Approximate values from a learned model for known or invented materials

[ML-DFT-r2SCAN] ThNi2Sb2 (space group Pnma): elastic constant (C44) = 43 GPa
[ML-DFT-r2SCAN] tetragonal LaNi2BiAs (space group P4/nmm, tetragonal): elastic constant (C44) = 46 GPa
[ML-DFT-r2SCAN] cubic Ca3GaPt2 (space group Pa-3, cubic): elastic constant (C44) = 25 GPa
[ML-r2SCAN+U] Rb2AgCrF6 (space group Fm-3m): elastic constant (C44) = 13 GPa
[ML-DFT-r2SCAN] cubic Ac3Y6Zr4Al3P3N2 (space group F-43m, cubic): elastic constant (C44) = 52 GPa
[ML-DFT-r2SCAN] monoclinic Fr2Na3Pr5O10 (space group P2_1/c, monoclinic): elastic constant (C44) = 33 GPa
[ML-r2SCAN+rVV10 and r2SCAN] monoclinic LiInTeO (space group Cc, monoclinic): elastic constant (C44) = 23 GPa
[ML-r2SCAN+rVV10] orthorhombic Sr5V2As6 (space group Pbam, orthorhombic): elastic constant (C44) = 28 GPa
[ML-DFT-r2SCAN] orthorhombic Sc2TiO5 (space group Cmc2_1, orthorhombic): elastic constant (C44) = 67 GPa
[ML-DFT-r2SCAN] orthorhombic CaCu5P2 (space group Immm, orthorhombic): elastic constant (C44) = 48 GPa
[ML-DFT-r2SCAN] cubic La3Y2Hf3Ni8P7 (space group F-43m, cubic): elastic constant (C44) = 63 GPa
[ML-DFT-r2SCAN] tetragonal Ca2Cr3GaCo9Ge3 (space group P-4m2, tetragonal): elastic constant (C44) = 72 GPa
[ML-DFT-r2SCAN] orthorhombic Ti3Mn4Ge4 (space group Immm, orthorhombic): elastic constant (C44) = 60 GPa
[ML-DFT-r2SCAN] monoclinic Ti4MnV4FeAu6 (space group Pm, monoclinic): elastic constant (C44) = 65 GPa
[ML-r2SCAN+rVV10] cubic Ca10Mg5Sn4O6 (space group F-43m, cubic): elastic constant (C44) = 48 GPa
[ML-DFT-r2SCAN] Y2MoRu3 (space group P63/mmc): elastic constant (C44) = 25 GPa